Calculated results with some random noise added

Task: estimate the approximate DFT-HSE06 result for a Cl–Cl defect pair (Cl_O–Cl_O) in α-alumina.
Answer: binding energy (positive if they attract) (Fermi level at mid-gap) 0.47 eV